Surrogate-model predictions

PdSi on AlP(110) by ML-r²SCAN → interface energy 1.0 J/m²
BeZn4O5 [I4/m] by ML-HSE06 → electronic permittivity 4.1